At the ML-r2SCAN with hybrid band edges level, an a-Sc0.8Si0.2O1.6 gate dielectric on single-layer MoS2 (remark: a learned potential made the glass; this method failed a lab check) shows an electron barrier of 2.76 eV.